Compound  Space group  Functional  Mean electron effective mass [m_e]
AgC2N3 (silver dicyanamide)  P6_3/m  ML-r2SCAN+rVV10  0.88
Ba3V2Cr6Pb4O22  P4/nmm  ML-r2SCAN+U  5.2